Ge2CoF6 (#162) was studied in ML-r2SCAN+U+rVV10, where its Young's modulus (Y) equals 44 GPa.